Values estimated by a neural network for materials that may not exist (not calculations)

ML-DFT (r2SCAN) run on monoclinic Ca2Rb3SbO6 in C2/m, no. 12 finished: vibrational free energy F_vib at T = 298 K = 13 meV/atom
ML-DFT (r2SCAN) run on MgAl2Si3 in I4/mmm finished: elastic constant C66 = 39 GPa